Surrogate-model predictions

According to surrogate r2SCAN+rVV10, the hexagonal NiSb(101̄0)/hexagonal Ru(0001) interface has an interfacial work of separation of 2.44 J/m².

At the surrogate r2SCAN+rVV10 level, the cubic LaH₂(111)/trigonal Ti₃O(0001) interface shows an interfacial work of separation of 2.21 J/m².

At the surrogate r2SCAN+rVV10 level, the hexagonal HfB₂(101̄1)/monoclinic BaBiO₃(111) interface (remark: this method failed a lab check: work of separation) shows an interfacial work of separation of 3.28 J/m².

According to surrogate r2SCAN+rVV10, the hexagonal WC(101̄0)/CsCl-type YbPd(110) interface has an interfacial work of separation of 2.99 J/m².

At the surrogate r2SCAN+rVV10 level, I4/mmm TaNi2(112) on Pm-3m YbHg(100) shows an interfacial work of separation of 2.91 J/m².

At the surrogate r2SCAN+rVV10 level, an Ag(111) coating on BeO(101̄0) (wurtzite structure) (remark: this method failed a lab check: a work of adhesion's change between two substrates) shows an interfacial work of separation of 0.56 J/m².

At the surrogate r2SCAN+rVV10 level, Cmc21 MoP2(010) on P63/mmc Ti2InN(0001) shows an interfacial work of separation of 3.7 J/m².

According to surrogate r2SCAN+rVV10, the cubic ZrC(100)/cubic Laves phase HfMo₂(100) interface has an interfacial work of separation of 3.59 J/m².

According to surrogate r2SCAN+rVV10, the hexagonal Ti(0001)/CsCl-type TiTc(100) interface has an interfacial work of separation of 5.77 J/m².

At the surrogate r2SCAN+rVV10 level, Pm-3m TiTc(100) on R-3c Al2O3(01-12) (remark: this method failed a lab check: work of separation) shows an interfacial work of separation of 1.59 J/m².

According to surrogate r2SCAN+rVV10, the cubic TaN(100)/hexagonal ZrB₂(101̄1) interface has an interfacial work of separation of 3.08 J/m².

At the surrogate r2SCAN+rVV10 level, the rhombohedral MgB₉N(0001)/wurtzite-derived Mg₂PN₃(100) interface shows an interfacial work of separation of 1.38 J/m².